# Machine-learning estimates for possibly hypothetical materials (not simulated directly)

ML-HSE06+SOC run on junction between In0.5Ga0.5As0.8125P0.1875 and AlAs, coherently strained to (001)-oriented AlSb (remark: this method failed a lab check) finished: ΔE_v (In0.5Ga0.5As0.8125P0.1875 relative to AlAs) = 0.32 eV
ML-HSE06+SOC run on junction between ZnSe and In0.5625Al0.4375As0.75P0.25, coherently strained to (001)-oriented InP (remark: this method failed a lab check) finished: ΔE_v (ZnSe relative to In0.5625Al0.4375As0.75P0.25) = -0.42 eV
ML-HSE06+SOC run on InAs0.1875P0.8125/In0.125Al0.3125Ga0.5625As0.8125P0.1875 on GaAs(001) (remark: this method failed a lab check) finished: ΔE_v (InAs0.1875P0.8125 relative to In0.125Al0.3125Ga0.5625As0.8125P0.1875) = 0.07 eV
ML-HSE06+SOC run on junction between GaSb and Mg0.25Zn0.75Se, coherently strained to (001)-oriented Zn0.4375Cd0.5625Se (remark: this method failed a lab check) finished: ΔE_v (GaSb relative to Zn0.75Mg0.25Se) = 1.84 eV
ML-HSE06+SOC run on Si0.875Ge0.125/Si0.5Ge0.5 on Si0.71875Ge0.28125(001) (remark: this method failed a lab check) finished: ΔE_v (Si0.875Ge0.125 relative to Si0.5Ge0.5) = -0.32 eV
ML-HSE06+SOC run on junction between In0.5625Al0.4375As0.4375Sb0.5625 and Al0.875In0.125As, coherently strained to (001)-oriented InP (remark: this method failed a lab check) finished: ΔE_v (In0.5625Al0.4375As0.4375Sb0.5625 relative to In0.125Al0.875As) = 0.83 eV
ML-HSE06+SOC run on junction between ZnSe and Al0.4375In0.5625P, coherently strained to (001)-oriented GaAs (remark: this method failed a lab check) finished: ΔE_v (ZnSe relative to In0.5625Al0.4375P) = -0.22 eV
ML-HSE06+SOC run on In0.9375Ga0.0625As0.5625P0.4375/Al0.8125Ga0.1875Sb on InAs(110) (remark: this method failed a lab check) finished: ΔE_v (In0.9375Ga0.0625As0.5625P0.4375 relative to Al0.8125Ga0.1875Sb) = -0.45 eV
ML-HSE06+SOC run on In0.25Al0.75P/Si0.5Ge0.5 on Si0.625Ge0.375(001) (remark: this method failed a lab check) finished: ΔE_v (In0.25Al0.75P relative to Si0.5Ge0.5) = -0.97 eV
ML-HSE06+SOC run on junction between Ga0.4375In0.5625As and GaSb0.3125As0.6875, coherently strained to (001)-oriented InP (remark: this method failed a lab check) finished: ΔE_v (In0.5625Ga0.4375As relative to GaAs0.6875Sb0.3125) = -0.32 eV
ML-HSE06+SOC run on junction between Al0.625In0.375Sb and In0.5Al0.125Ga0.375Sb, coherently strained to (110)-oriented CdTe (remark: this method failed a lab check) finished: ΔE_v (In0.375Al0.625Sb relative to In0.5Al0.125Ga0.375Sb) = -0.19 eV
ML-HSE06+SOC run on junction between GaSb and Mg0.3125Cd0.6875S, coherently strained to (001)-oriented Zn0.375Cd0.625Se (remark: this method failed a lab check) finished: ΔE_v (GaSb relative to Cd0.6875Mg0.3125S) = 2.31 eV
ML-HSE06+SOC run on junction between Al0.375In0.625As and In0.9375Ga0.0625As0.1875P0.8125, coherently strained to (001)-oriented InP (remark: this method failed a lab check) finished: ΔE_v (In0.625Al0.375As relative to In0.9375Ga0.0625As0.1875P0.8125) = 0.17 eV
ML-HSE06+SOC run on In0.1875Ga0.8125As/AlAs0.625P0.375 on GaP(110) (remark: this method failed a lab check) finished: ΔE_v (In0.1875Ga0.8125As relative to AlAs0.625P0.375) = 0.95 eV
ML-HSE06+SOC run on junction between In0.1875Al0.4375Ga0.375N and GaN, coherently strained to (0001)-oriented ZnO (remark: this method failed a lab check) finished: ΔE_v (In0.1875Al0.4375Ga0.375N relative to GaN) = -0.16 eV
ML-HSE06+SOC run on junction between GaP0.0625As0.9375 and Ga0.9375In0.0625As, coherently strained to (001)-oriented GaAs (remark: this method failed a lab check) finished: ΔE_v (GaAs0.9375P0.0625 relative to In0.0625Ga0.9375As) = -0.05 eV
ML-HSE06+SOC run on junction between Ge and Ge0.0625Si0.9375, coherently strained to (110)-oriented Ge (remark: this method failed a lab check) finished: ΔE_v (Ge relative to Si0.9375Ge0.0625) = 0.53 eV
ML-HSE06+SOC run on junction between In0.5Ga0.5As0.9375Sb0.0625 and Al0.4375Ga0.5625As, coherently strained to (001)-oriented In0.375Ga0.625As (remark: this method failed a lab check) finished: ΔE_v (In0.5Ga0.5As0.9375Sb0.0625 relative to Ga0.5625Al0.4375As) = 0.27 eV
ML-HSE06+SOC run on junction between In0.5Al0.5As0.5Sb0.5 and Al0.3125Ga0.6875As0.0625Sb0.9375, coherently strained to (110)-oriented InAs (remark: this method failed a lab check) finished: ΔE_v (In0.5Al0.5As0.5Sb0.5 relative to Al0.3125Ga0.6875As0.0625Sb0.9375) = -0.36 eV
ML-HSE06+SOC run on ZnS0.0625Se0.9375/In0.5625Al0.4375As0.125P0.875 on InP(001) (remark: this method failed a lab check) finished: ΔE_v (ZnS0.0625Se0.9375 relative to In0.5625Al0.4375As0.125P0.875) = -0.23 eV
ML-HSE06+SOC run on junction between Al0.375Ga0.625As0.625P0.375 and Al0.75In0.25As, coherently strained to (110)-oriented GaAs (remark: this method failed a lab check) finished: ΔE_v (Al0.375Ga0.625As0.625P0.375 relative to In0.25Al0.75As) = -0.05 eV
ML-HSE06+SOC run on junction between InAs and GaSb0.6875P0.3125, coherently strained to (110)-oriented MgTe (remark: this method failed a lab check) finished: ΔE_v (InAs relative to GaP0.3125Sb0.6875) = -0.43 eV
ML-HSE06+SOC run on junction between In0.875Al0.125As0.1875P0.8125 and Cd0.375Mg0.625S0.625Se0.375, coherently strained to (001)-oriented InP (remark: this method failed a lab check) finished: ΔE_v (In0.875Al0.125As0.1875P0.8125 relative to Cd0.375Mg0.625S0.625Se0.375) = 1.22 eV
ML-HSE06+SOC run on junction between In0.6875Al0.3125As0.5625Sb0.4375 and GaSb, coherently strained to (110)-oriented GaSb (remark: this method failed a lab check) finished: ΔE_v (In0.6875Al0.3125As0.5625Sb0.4375 relative to GaSb) = -0.39 eV